# Values estimated by a neural network for real and hypothetical materials (not first-principles results)

- InAsSe (Pbam): ML-DFT (r2SCAN) predicted band gap 1.08 eV
- Ca₂BiF (P2₁/c), Pb-on-Bi substitution (PbBi): ML-r2SCAN+rVV10 with HSE06 band edges (remark: further charges may be stable) transition level above valence band (0/-1) 0.42 eV
- TaIr₃Au₂ (P3̄m1), (0001) face: ML-BEEF-vdW, on RPBE's structures adsorption energy of H by BEEF-vdW 0.19 eV
- La₅S₂ (C2/m), (010) face: ML-DFT (r2SCAN) work function 2.64 eV
- NaSb (P2₁/c), (100) face: an ML model of the study of adsorption in HSE06+D4 (starting from r2SCAN+rVV10's structures) adsorption energy of CO by HSE06+D4 -0.21 eV
- Pd₃SnS₈ (Cc), temperature: 300: ML-DFT (r2SCAN) mean lattice thermal conductivity with one isotope of each element at 300 K by the Boltzmann equation in r2SCAN 10.3 W/(m K)
- HfO₂(1̄11) (baddeleyite structure) with a Pd(111) overlayer: ML-r2SCAN+rVV10 with HSE06 band edges electron barrier 2.62 eV
- BaCl₂(100) (Pnma) covered by CoSi(100) (P2₁3): ML-r2SCAN+rVV10 (remark: this method failed a lab check) work of separation 0.57 J/m²
- amorphous Zr₀.₅₆Ta₀.₃Al₀.₁₄: ML-DFT (r2SCAN) (remark: a learned potential made the glass) density 8.73 g/cm³
- BaInGa₂ (Pnma): ML-DFT (r2SCAN) plasma frequency 2.78 eV
- PdBi₂ contact to ML WSSe (S side down): ML-r2SCAN+rVV10 with HSE06 band edges (remark: this method failed a lab check) electron barrier 0.26 eV
- La₂CaSiO₆ (R3̄), (101̄4) face: ML-DFT (r2SCAN) ionization potential 5.70 eV